Surrogate-model predictions for materials that may not exist (not calculations):

[ML-r2SCAN meta-GGA] V3Si4Ni2SnPt6 (space group I4/mmm, #139): shear elastic modulus = 73 GPa
[ML-r²SCAN+rVV10 with HSE06 band edges] BaO(001) covered by Al(001): Schottky barrier Φ_n = 0.49 eV